Surrogate-model predictions

Task: estimate the surrogate HSE06 result for a Si-for-Hf substitution complexed with the vanadium interstitial in monoclinic HfO<sub>2</sub> (P2<sub>1</sub>/c, #14) (remark: shallow levels aren't counted).
Answer: transition level above valence band (+2/+1) 3.19 eV

Task: estimate the ML-estimated HSE06 result for a Cr atom at an interstitial site next to interstitial Fe in 2H-MoS2 (P63/mmc) (remark: shallow levels aren't counted).
Answer: location of ε(+2/+1) above the valence band edge 0.92 eV

Q: What does surrogate HSE06 give for boron replacing a titanium atom next to silicon in place of one oxygen atom in anatase (TiO2) (remark: shallow levels aren't counted)?
A: The transition level above valence band (+5/+3) is 2.33 eV.

Q: What does surrogate HSE06 give for the S-on-N substitution in the first coordination shell of Ta occupying one B site in cubic BN (remark: shallow levels aren't counted)?
A: The +3/+2 level relative to the VBM is 2.36 eV.

Q: What does estimated HSE06 give for Sb on Ga's site next to interstitial Na in wurtzite GaN (remark: shallow levels aren't counted)?
A: The transition level above valence band (+3/+1) is 2.81 eV.

Q: What does ML-predicted HSE06 give for the Ag_Si-Cu_i pair in diamond cubic Si (Fd-3m) (remark: shallow levels aren't counted)?
A: The position of the 0/-1 level above the VBM is 0.75 eV.

Q: What does surrogate HSE06 give for Zr on the Ga site beside F on the P site in zinc-blende GaP (remark: shallow levels aren't counted)?
A: The position of the +3/+2 level above the VBM is 0.43 eV.

Q: What does estimated HSE06 give for substitutional aluminum on the carbon sublattice next to an extra, interstitial lithium atom in C (Fd-3m) (remark: shallow levels aren't counted)?
A: The transition level above valence band (+1/0) is 0.29 eV.

Task: estimate the ML-predicted HSE06 result for interstitial N next to interstitial Ni in zinc-blende GaAs (F-43m) (remark: shallow levels aren't counted).
Answer: (+1/0) level measured from the valence band maximum 0.41 eV

Q: What does ML-predicted HSE06 give for one W atom in place of a host Hf atom immediately neighbouring substitutional Ti on the Hf site in HfZrO4 (Pc) (an ordered alloy) (remark: shallow levels aren't counted)?
A: The position of the +1/0 level above the VBM is 3.48 eV.

Q: What does ML-estimated HSE06 give for an interstitial Na atom and the Ga_O substitutional defect side by side in monoclinic ZrO2 (remark: shallow levels aren't counted)?
A: The transition level above valence band (+4/+2) is 2.59 eV.

Q: What does ML-HSE06 give for a complex of a single B atom replacing Y and the F interstitial at nearest-neighbour separation in bixbyite Y2O3 (remark: shallow levels aren't counted)?
A: The transition level for -1/-2 relative to the VBM is 5.42 eV.